Learned estimates of DFT results for possibly hypothetical materials (not first-principles results).

When orthorhombic SrSeO₄ [Pnma, No. 62] is calculated with ML-HSE06 hybrid DFT, the electronic permittivity is 2.76.
We ran ML-r²SCAN+rVV10 on non-crystalline Si–B–O–N (33.2 at.% Si, 7.8 at.% B, 21.3 at.% O and 37.8 at.% N) (remark: a learned potential made the glass) and found that its Young's modulus is 177 GPa.
We ran ML-HSE06 hybrid DFT on trigonal KSrLaBr₆ [P-31c, No. 163] and found that its estimated band gap is 5.77 eV.
When trigonal TiNiFe₄ [P-3m1, No. 164] is calculated with ML-DFT (PBEsol), the shear modulus is 87 GPa.
We ran ML-r²SCAN with HSE06 band edges on a substitutional Mn impurity at the Sb site (MnSb) in double perovskite Sr₂YSbO₆ (remark: further charges may be stable) and found that its transition level above valence band (0/-1) is 1.27 eV.
We ran ML-r²SCAN+rVV10 on CaF₂(110)/ZnGeO₃(0001) (remark: this method failed a lab check) and found that its work of separation is 0.90 J/m².
We ran ML-r²SCAN+rVV10 with HSE06 band edges on the NiAl(110)/FeP₂(010) interface (remark: this method failed a lab check) and found that its electron barrier is 0.30 eV.
We ran ML-r2SCAN meta-GGA on orthorhombic ZnCdTeSe [Fmm2, No. 42] (remark: without LO-TO splitting) and found that its highest zone-center phonon frequency is 199 cm⁻¹.
We ran ML-r²SCAN with hybrid band edges, after melting in r²SCAN on the interface between a-Y₀.₈B₀.₂O₁.₅ and InGaAs₂ (remark: this method failed a lab check) and found that its electron barrier is 2.95 eV.
When orthorhombic CsGdMnO₃ [Cmcm, No. 63] is calculated with ML-r²SCAN+U, the shear modulus is 25.8 GPa.
We ran ML-HSE06 hybrid DFT on a substitutional C impurity at the O site (CO) in monoclinic La₂SiO₅ (remark: further charges may be stable) and found that its transition level above valence band (0/-1) is 3.16 eV.
When KLaO₂(0001)/rhombohedral InSe(0001) is calculated with ML-r²SCAN+rVV10 (remark: this method failed a lab check), the work of separation is 0.24 J/m².
When monoclinic Mg₂BeO₃ [Pc, No. 7] is calculated with ML-r2SCAN meta-GGA, the mean lattice thermal conductivity with one isotope of each element at 300 K by the Boltzmann equation in r2SCAN is 23.3 W/(m K).
We ran ML-r²SCAN+rVV10 on Sb(0001)/Ta₅B₆(010) (remark: this method failed a lab check) and found that its work of separation is 1.76 J/m².
We ran ML-r2SCAN meta-GGA on a (211)-oriented tetragonal Y₆CuSi₃Ni₂Ge₆Bi₁₂ surface [P-4m2, No. 115] and found that its work function is 4.13 eV.
When CaAg2(CO3)2 [P-3] is calculated with ML-r2SCAN meta-GGA, the static dielectric constant is 8.0.
When an In₀.₃₁₂₅Ga₀.₆₈₇₅Sb/In₀.₃₁₂₅Al₀.₆₈₇₅As heterostructure, (001) orientation, at the in-plane lattice constant of InSb is calculated with ML-HSE06 + spin-orbit coupling (remark: this method failed a lab check), the hole barrier from the first layer into the second is 0.44 eV.
When a (11-20)-oriented rhombohedral K₃BaPt₈ surface [R3m, No. 160] is calculated with ML-r2SCAN meta-GGA, the work function is 3.39 eV.
We ran ML-r²SCAN+rVV10 with HSE06 band edges on an Ag(001)/BaO-terminated BaZrO₃(001) stack and found that its electron barrier is 2.17 eV.
When orthorhombic AlCr₄SiS₈ [Pmc2₁, No. 26] is calculated with ML-r2SCAN meta-GGA, the formation energy is -0.96 eV per atom.
When hexagonal Ca₇Cu₁₄PPb [P6₃/mmc, No. 194] is calculated with ML-r2SCAN meta-GGA, the resistivity at 300 K is 30.2 μΩ cm.
When non-crystalline Si–Mg–Sr–O–N (26.6 at.% Si, 6.4 at.% Mg, 4.5 at.% Sr, 59.4 at.% O and 3.1 at.% N) is calculated with an ML model of a learned potential, the density is 2.69 g/cm³.
When W on As's site in As2O5 [P212121] is calculated with ML-r²SCAN with HSE06 band edges (remark: further charges may be stable), the transition level above valence band (+1/0) is 3.01 eV.
We ran ML-r²SCAN+rVV10 on non-crystalline Si–Al–Hf–O–N (20.5 at.% Si, 17.7 at.% Al, 2 at.% Hf, 35.8 at.% O and 23.9 at.% N) (remark: a learned potential made the glass) and found that its formation energy is -2.28 eV/atom.